Properties predicted by machine learning for materials that may not exist:

When a film of FeB4 on H-terminated diamond(110) is calculated with ML-r²SCAN with HSE06 band edges (remark: this method failed a lab check), the barrier height ΦBn is 4.91 eV.
We ran ML-r²SCAN with HSE06 band edges on Ti on 3C-SiC(110) (remark: this method failed a lab check) and found that its barrier height ΦBn is 0.31 eV.
When a film of TaMoN on β-Ga2O3(001) is calculated with ML-r²SCAN with HSE06 band edges (remark: this method failed a lab check), the barrier height ΦBn is 0.07 eV.
When a film of MgEr on N-terminated diamond(110) is calculated with ML-r²SCAN with HSE06 band edges (remark: this method failed a lab check; 4f levels left out), the barrier height ΦBn is 2.65 eV.